Machine-learning estimates for real and hypothetical materials

When hexagonal Nb<sub>4</sub>AlC<sub>3</sub>(0001) on cubic lanthanum aluminate (110) is calculated with ML-r2SCAN+rVV10, the interfacial dipole energy is 1.49 eV.